Machine-learning estimates, not calculations

rhombohedral LaAlO3, Fe on Al's site next to Nb on Al's site by ML-estimated HSE06 -> complex binding energy with E_F at mid-gap 0.14 eV
α-Al2O3, Be in place of one Al atom next to a La atom occupying an Al site by estimated HSE06 -> pair binding energy (Be_Al(+1) + La_Al(0) → Be_Al–La_Al(+1)) 1.33 eV
wurtzite GaN [P63mc], vacancy left by a missing Ga atom in the first coordination shell of the Hf-on-Ga substitution by ML-estimated HSE06 -> complex binding energy for total charge 0 1.04 eV
HfO2 [Pca21], substitutional W on the Hf sublattice beside substitutional B on the Hf sublattice by ML-HSE06 -> stabilization energy of the pair in B_Hf(-2) + W_Hf(-4) → B_Hf–W_Hf(-6) -0.31 eV